# Surrogate-model predictions for known or invented materials (not first-principles results)

formula & space group & method & shear modulus of elasticity [GPa] \\
\hline
GdFe2B2Al & I4/mmm & ML-DFT (r2SCAN) & 93 \\